Formula & Space group & System & Functional & Remark & Result \\
\hline
glassy Al$_{0.78}$P$_{0.22}$O$_{1.72}$ & - & - & ML-r²SCAN with HSE06's shift & a learned potential made the glass; this method failed a lab check & estimated Tauc band gap 6.24 eV \\
Ca4Ir7Ge6 & P1 & (-121) surface & ML-RPBE & - & E$_{ads}$(H) from RPBE -0.80 eV \\
amorphous Au92Mg8 oxynitride with 35% N & - & - & ML-hybrid DFT (HSE06) & a learned potential made the glass & estimated E$_g$ (with band tails) 2.58 eV \\
Fm-3m CaTe(100) on I4/mmm Ca4Bi2O(001) & - & - & ML-r²SCAN+rVV10 with HSE06 band edges & - & valence band offset E$_v$(CaTe) − E$_v$(Ca$_4$Bi$_2$O) -1.21 eV \\
La$_2$In$_4$NiAu & I4/mmm & - & ML-DFT (r2SCAN) & - & heat of formation -0.59 eV/atom \\
amorphous Ti0.9Si0.1O2 on monolayer MoS2 & - & - & ML-r²SCAN with hybrid band edges & a learned potential made the glass; this method failed a lab check & conduction band offset E$_c$(Ti$_{0.9}$Si$_{0.1}$O$_2$) − E$_c$(MoS$_2$) 0.53 eV \\
amorphous Sc61Ge39 oxynitride with 36% N & - & - & ML-DFT (r2SCAN) & a learned potential made the glass & estimated E$_g$ (with band tails) 2.95 eV \\
Sn-ended SrSnO$_3$(010)/Fe(110) interface & - & - & ML-r²SCAN+rVV10 with HSE06 band edges & - & φ$_{Bn}$ 0.58 eV \\
glassy Te$_{0.43}$As$_{0.34}$S$_{0.23}$ & - & - & ML-r²SCAN+rVV10 & a learned potential made the glass & modulus of elasticity 18.1 GPa \\
C$_{37}$H$_{28}$O$_4$ & I$\bar{4}$ & (100) slab, from the bulk band edges & ML-r²SCAN+rVV10 & - & ionization potential 5.53 eV \\
AgInGe$_2$O$_6$ & C2/c & - & ML-GW (G0W0 from r²SCAN) & - & estimated band gap E$_g$ 2.94 eV \\
Ru(0001) on an InBr$_3$(01$\bar{1}$2) [R$\bar{3}$c] substrate & - & - & ML-r²SCAN+rVV10 with HSE06 band edges & this method failed a lab check & φ$_{Bn}$ 0.23 eV \\